According to ML-r²SCAN, the MgIr2/6H-SiC(0001) interface has an interface energy of 0.96 J/m².
According to ML-r²SCAN, the Cr3Si/AlGaAs2(110) interface has an interface energy of 2.14 J/m².
At the ML-r²SCAN level, the PdSb2/GaN(000-1) interface shows an interface energy of 1.76 J/m².
According to ML-r²SCAN, the Ni2Si/InGaAs2(110) interface has an interface energy of 1.36 J/m².
According to ML-r²SCAN, Nb3Te on c-BN(001) has an interface energy of 3.52 J/m².
According to ML-r²SCAN, the Au/GaP(100) interface has an interface energy of 0.66 J/m².
At the ML-r²SCAN level, ZrCu5 on AlGaN2(000-1) shows an interface energy of 0.67 J/m².
According to ML-r²SCAN, the VGe2/CdTe(001) interface has an interface energy of 1.12 J/m².
At the ML-r²SCAN level, NiSi on c-BN(001) shows an interface energy of 3.89 J/m².
According to ML-r²SCAN, the Ti/In2AsP(110) interface has an interface energy of -1.58 J/m².
According to ML-r²SCAN, the VRh/InAs(100) interface has an interface energy of 0.52 J/m².
According to ML-r²SCAN, the CuGa2/ZnSe(001) interface has an interface energy of 0.60 J/m².